Predictions of a model fitted to DFT for possibly hypothetical materials

When Ca2FeNi4Si3 in P-4m2 is calculated with ML-r2SCAN, the plasma frequency is 3.18 eV.